Surrogate-model predictions

1. film of Pd(100) (Fm-3m) on PdTe$_{2}$(0001) (P-3m1): estimated r²SCAN+rVV10 work of separation 2.48 J/m2